Bi1 O2 S1 Y1 (P3m1)
functional: ML-r2SCAN
in-plane (ab) electron effective mass: 0.58 m_0

Al3 Nb3 Ni2 Pd1 (P-62m)
functional: ML-r2SCAN
ε_2^inter(2 eV): 27.0